Properties predicted by machine learning for known or invented materials (not calculations):

ML-r2SCAN run on Be1 Ga2 H8 (I4122) finished: hole effective mass mh* in the (001) plane = 1.56 m_0